These notes report only estimates from a machine-learned model of what the named methods would give, not calculations or measurements. Some random noise has been added.

The surrogate DFT-r2SCAN value of the interface segregation energy for an extra Sc atom between lattice sites where TiPdGe meets Si(100) (remark: an idealized interface) is -2.1 eV.
The bulk-to-interface transfer energy (dopant energy at the best interface site minus that in the semiconductor) that surrogate DFT-r2SCAN assigns to a single Ag interstitial at the interface of Si(111) with an overlayer of Zr (remark: an idealized interface) is -2.4 eV.
The entry for the Au_i defect in the interfacial region of Ru2Si/SiGe(110) (remark: an idealized interface) records the surrogate DFT-r2SCAN segregation energy (best interface site versus semiconductor bulk, negative values favour pile-up) as -2.4 eV.
Surrogate DFT-r2SCAN dopant segregation energy (positive if the dopant prefers the semiconductor interior to every interface site) for an interstitial Fe atom at an interface site in the AuAl2 (fluorite type)/SiGe(100) stack (remark: an idealized interface): -2.0 eV.
[surrogate DFT-r2SCAN] The interface segregation energy (lowest-energy interface site minus semiconductor bulk site) for the Li_i defect at the boundary between Si(111) and a film of Rh2Si (Co2Si type) (remark: an idealized interface) is -1.11 eV.
The surrogate DFT-r2SCAN data give the interfacial dopant segregation energy for interstitial Mn at the interface of a-SnO2 on Si(100) (remark: an idealized interface; a learned potential made the glass) as -0.4 eV.
With the surrogate DFT-r2SCAN functional, the segregation energy (energy change on moving the dopant from inside the semiconductor to its most stable interface site) for the Nb interstitial sitting between the Fe3Si (D03) film and the Si(111) surface (remark: an idealized interface) works out to about -3.6 eV.
For a system consisting of an interface between a-Al0.6Si0.4O1.7 and Si(100) containing an extra vanadium atom between lattice sites (remark: an idealized interface; a learned potential made the glass), the surrogate DFT-r2SCAN segregation energy (minimum dopant energy over interface sites minus its energy within the semiconductor) is -0.19 eV.
The short answer is that the surrogate DFT-r2SCAN interfacial segregation energy (energy at the preferred interface site, taking the semiconductor interior as zero) for a substitutional Sb atom at the interface between Mg and Ge(100) (remark: an idealized interface) is -1.09 eV.
[surrogate DFT-r2SCAN] The solute segregation energy (energy with the dopant at its preferred interface site less that with it in the semiconductor) for interstitial Sc at the ScNiGa2/Si(100) interface (remark: an idealized interface) is about -2.00 eV.
